Properties predicted by machine learning for materials that may not exist:

[ML-r2SCAN meta-GGA] interface between largely disordered LaRu and alumina, with 4.5 O/nm² at the interface (remark: a learned potential made the glass; this method failed a lab check): effective work function (EWF) = 3.06 eV
[an ML model of the study of a defect (r2SCAN, against HSE06's band edges, with one trapped carrier's self-interaction removed)] LuYMgS4 [Imma], Y(Lu) center (remark: further charges may be stable): defect formation energy at mid-gap under the most favorable growth conditions = -0.05 eV
[ML-r2SCAN+U] BaHf4O8 [R-3m], neutral Ba vacancy, Ba-rich: E_f = 2.83 eV
[ML-r2SCAN with HSE06 band edges] RaAl3InSe7 [Aea2], C(Ra) center, in the growth that favours it most (remark: further charges may be stable): formation energy (E_F = E_g/2) = 3.33 eV
[ML-r2SCAN with HSE06 band edges] Cu2BeSiS4 [Pmn21], Cu(Be) center, in the growth that favours it most (remark: further charges may be stable): formation energy (E_F = E_g/2) = -0.63 eV
[an ML model of the study of adsorption in HSE06+D4 (starting from r2SCAN+rVV10's structures)] HfMoC2 [Fmm2], (010)-oriented surface: HSE06-D4 adsorption energy of CO = -2.16 eV
[ML-RPBE] Mg3Ga [Pm-3m], (111)-oriented surface: RPBE adsorption energy of OH = -1.31 eV
[ML-r2SCAN meta-GGA] K4Rb2ZnCo2O10 [P21/c], (011)-oriented surface: surface energy σ = 0.33 J/m^2
[ML-r2SCAN meta-GGA] cadmium gallium sulfide [C2/m]: valence-band hole effective mass = 1.05 m_e
[ML-r2SCAN meta-GGA] Mn4SnAs3Ir4 [R3m]: free-carrier plasma frequency = 2.76 eV
[ML-r2SCAN meta-GGA] Ca2TiTe2As4 [P4/mmm], (113)-oriented surface: surface energy σ = 0.36 J/m^2
[ML-HSE06+SOC] Ge0.46875Si0.53125–AlP0.4375As0.5625 heterointerface, coherently strained to (001)-oriented In0.375Al0.625As (remark: this method failed a lab check): E_c(AlAs0.5625P0.4375) - E_c(Si0.53125Ge0.46875) = 0.24 eV
[ML-HSE06 hybrid DFT] Bi2CoAlO6 [R3]: estimated energy gap = 3.20 eV
[ML-r2SCAN meta-GGA] ErAuAl4Si2 [R-3m]: K_0 = 97 GPa
[ML-r2SCAN meta-GGA] Pd4Au5 [C2/m]: free-carrier plasma frequency = 5.70 eV
[ML-r2SCAN meta-GGA] LuBO3 [P-62c]: G = 60 GPa
[ML-r2SCAN meta-GGA] Nb11O13 [P4/mmm]: formation energy per atom = -2.34 eV atom⁻¹
[ML-HSE06+SOC] In0.5625Al0.3125Ga0.125As–In0.9375Al0.0625As0.3125P0.6875 heterointerface, coherently strained to (001)-oriented GaSb (remark: this method failed a lab check): E_c(In0.9375Al0.0625As0.3125P0.6875) - E_c(In0.5625Al0.3125Ga0.125As) = 0.01 eV
[ML-r2SCAN meta-GGA] MgHf3N4 [Pm-3m], (100) surface: work function φ = 1.98 eV
[ML-r2SCAN+rVV10] RbGa(WO4)2 [C2/m]: K_0 = 41.7 GPa
[ML-r2SCAN meta-GGA] amorphous Hf24.3Si4.7Zr4.3O66.7 (remark: a learned potential made the glass): static relative permittivity = 17.0
[ML-r2SCAN meta-GGA] CoSbTe4 [P2/m]: free-carrier plasma frequency = 3.32 eV
[ML-RPBE] Nb2Ga2C [Imma], (011)-oriented surface: RPBE adsorption energy of CO = -1.29 eV
[ML-HSE06 hybrid DFT] Cs7CaTe5F23 [P-1]: estimated energy gap = 2.44 eV